Output of a DFT surrogate for possibly hypothetical materials

disilicon dinitride oxide in Ama2, orthorhombic was studied in ML-r²SCAN+D4, where its formation enthalpy equals -1.83 eV per atom.